Approximate values from a learned model for materials that may not exist

According to ML-r2SCAN, Au$_8$Pt$_3$Ag$_9$Ga$_4$ (space group Pmm2) has an estimated band gap of 0.00 eV.